Estimates, from a fitted model

Bear in mind that Ni7Cu has an ML-estimated C44 of 120 GPa.

Bear in mind that LiNd has an ML-estimated heat of formation of 0.06 eV/atom.

Bear in mind that Sm2.91Co0.93Mg2.09 (F-43m, cubic) has an ML-estimated lattice constant a of 12.63 ångströms.

Bear in mind that Zn2CuOsO6 has an ML-estimated E_g of 0.57 eV.

Bear in mind that Ba2GdTaO6 has an ML-estimated highest optical phonon frequency of 23 THz.

Bear in mind that Cr3N2 has an ML-estimated Poisson's ratio σ of 0.25.

Bear in mind that Tb2Ga3Ir has an ML-estimated electrical resistivity of 162 μΩ-cm.

Bear in mind that YbAsCu4 has an ML-estimated θ_D of 270 K.